Zn3In2Se6 (space group R3) | ML-r²SCAN+rVV10 | zero-point energy (ZPE) 27 meV/atom